Estimates for ideal, clean interfaces

ML-r2SCAN+rVV10 run on SrHBr(001) on top of SrMg2As2(10-11) finished: W_sep = 0.33 J/m²
ML-r2SCAN+rVV10 run on R-3m Bi(01-12) on Pm-3m NbRh3(111) finished: W_sep = 2.68 J/m²
ML-r2SCAN+rVV10 run on WC(10-10) on top of PrCd(111) finished: W_sep = 3.1 J/m²
ML-r2SCAN+rVV10 run on Ag2O(100) on top of SiO2(100) (I-42d) finished: W_sep = 2.78 J/m²
ML-r2SCAN+rVV10 run on Pm-3m CsCl(100) on Fm-3m SrO(100) finished: W_sep = 0.3 J/m²
ML-r2SCAN+rVV10 run on Pm-3m TiRe(110) on I4/mmm NbPd3(001) finished: W_sep = 5.24 J/m²
ML-r2SCAN+rVV10 run on HfRu(110) on top of RbHoS2(11-20) (remark: this method failed a lab check: work of separation) finished: W_sep = 1.48 J/m²
ML-r2SCAN+rVV10 run on Bi4Se3(0001) on top of MoP(10-11) finished: W_sep = 1.2 J/m²
ML-r2SCAN+rVV10 run on AlTi4N3(0001) on top of CaH2(011) (remark: this method failed a lab check: work of separation) finished: W_sep = 2.14 J/m²
ML-r2SCAN+rVV10 run on P4/mmm NbRu(111) on C2/m Y2Si2O7(110) (remark: this method failed a lab check: work of separation) finished: W_sep = 1.77 J/m²
ML-r2SCAN+rVV10 run on Ce(111) on Y-ended YB2(11−21) (aluminium diboride structure) (remark: this method has passed no lab check, and failed one on pairs that react) finished: W_sep = 1.94 J/m²
ML-r2SCAN+rVV10 run on V3B2(201) on top of SrNbO3(100) finished: W_sep = 3 J/m²